{"formula": "Pt2Zn5", "sg": "C2/c", "case": "neutral Zn vacancy defect (VZn), under zinc-rich conditions", "xc": "ML-r2SCAN", "formation energy [eV]": 0.78}
{"formula": "Cd2LaAsTe2", "sg": "P-3m1", "case": "neutral Te vacancy defect (VTe), under tellurium-rich conditions", "xc": "ML-r2SCANh", "formation energy [eV]": 2.80}
{"formula": "C12A7 electride", "sg": "I-43d", "case": "neutral O vacancy defect (VO), under oxygen-rich conditions", "xc": "ML-r2SCAN", "formation energy [eV]": 6.39}
{"formula": "SbTi4Bi8", "sg": "C2/m", "case": "neutral Bi vacancy defect (VBi), under bismuth-rich conditions", "xc": "ML-r2SCAN", "formation energy [eV]": 0.96}